Surrogate-model predictions

{"compound": "4H-SiC", "space_group": "P63mc", "system": "B on C's site next to interstitial Li", "method": "surrogate HSE06 hybrid DFT", "association energy (energy released on pairing) for Fermi level in the middle of the gap [eV]": 1.03}
{"compound": "baddeleyite-type HfO2", "system": "Ni_Hf–Mg_Hf pair", "method": "ML-predicted HSE06 hybrid DFT", "association energy (energy released on pairing) for neutral defects [eV]": 1}